# Machine-learning estimates (not simulated directly)

We ran ML-DFT (r2SCAN) on crystalline Pt3Zr on amorphous ZrO2 (remark: a learned potential made the glass; this method failed a lab check) and found that its EWF is 4.37 eV.
We ran ML-DFT (r2SCAN) on BeMo on amorphous ZrO2 (remark: a learned potential made the glass; this method failed a lab check) and found that its EWF is 3.94 eV.
We ran ML-DFT (r2SCAN) on largely disordered CaMo on amorphous HfSiO4 (remark: a learned potential made the glass; this method failed a lab check) and found that its EWF is 3.64 eV.
When a-Al2O3 with a crystalline MoNi overlayer is calculated with ML-DFT (r2SCAN) (remark: a learned potential made the glass; this method failed a lab check), the EWF is 4.44 eV.
We ran ML-DFT (r2SCAN) on a-ZrO2 with an OsZr overlayer (remark: a learned potential made the glass; this method failed a lab check) and found that its EWF is 3.75 eV.
We ran ML-DFT (r2SCAN) on a-HfSiO4 with a Ca3Bi overlayer (remark: a learned potential made the glass; this method failed a lab check) and found that its EWF is 3.59 eV.
We ran ML-DFT (r2SCAN) on a-SiO2 with a Cd3Pt overlayer (remark: a learned potential made the glass; this method failed a lab check) and found that its EWF is 3.78 eV.
We ran ML-DFT (r2SCAN) on a-ZrO2 with a CoGa overlayer, with 7 O/nm² at the interface (remark: a learned potential made the glass; this method failed a lab check) and found that its EWF is 4.70 eV.
When a-SiO2 with a Hf3Nb overlayer is calculated with ML-DFT (r2SCAN) (remark: a learned potential made the glass; this method failed a lab check), the EWF is 3.73 eV.
When a-SiO2 with a PbV overlayer is calculated with ML-DFT (r2SCAN) (remark: a learned potential made the glass; this method failed a lab check), the EWF is 4.11 eV.
When crystalline Nb3MoN4 on amorphous HfO2 with 4.5 O/nm² between them is calculated with ML-DFT (r2SCAN) (remark: a learned potential made the glass; this method failed a lab check), the EWF is 4.84 eV.
We ran ML-DFT (r2SCAN) on a-HfO2 with a FeLu overlayer (remark: a learned potential made the glass; this method failed a lab check) and found that its EWF is 3.33 eV.